Machine-learning estimates, not calculations

Crystal & Method & Remark & Work of separation [J/m²] \\
\hline
rhombohedral GeTe(11$\bar{2}$0) on a hexagonal Na$_3$As(10$\bar{1}$0) substrate & surrogate r2SCAN+rVV10 & - & 0.62 \\
tetragonal YSi$_2$(103) on an orthorhombic ScAlN$_2$(010) [wurtzite (10-10)] substrate & surrogate r2SCAN+rVV10 & this method failed a lab check: work of separation & 1.63 \\